# Machine-learning estimates for known or invented materials

RbTaWO5F2 (P1) by ML-r²SCAN+rVV10 -> estimated band gap 3.11 eV